Values estimated by a neural network

MnB31N32 (space group P-1), (11-1) surface
functional: ML-r2SCAN
ionization potential: 5.2 eV

Al4SnS4 (space group Pa-3), (100) surface
functional: ML-r2SCAN
ionization potential: 5.9 eV

orthorhombic Na1 P3 Sn3(110) slab (space group No. 26)
functional: ML-r2SCAN
ionization potential: 4.5 eV

orthorhombic C1 Ca2 O4(201) slab (space group No. 55)
functional: ML-r2SCAN
ionization potential: 4.9 eV

orthorhombic Mg2 O4 Ta1(011) slab (space group No. 58)
functional: ML-r2SCAN
ionization potential: 3.1 eV

1:2 ordered perovskite barium cobalt tantalate(0001) slab
functional: ML-r2SCAN
ionization potential: 3.1 eV

rhombohedral Ag1 Nd1 S2(0001) slab (space group No. 166)
functional: ML-r2SCAN+rVV10
remark: 4f levels left out
ionization potential: 5.4 eV

RbCl5 (space group Cmcm), (001) surface
functional: ML-r2SCAN+rVV10
ionization potential: 6.6 eV